Surrogate-model predictions for known or invented materials

According to ML-r2SCAN with hybrid band edges, a-Mg0.8Sc0.2O0.94N0.1/single-layer molybdenum disulfide (remark: a learned potential made the glass; this method failed a lab check) has a conduction band offset (insulator minus the semiconductor) of 2.8 eV.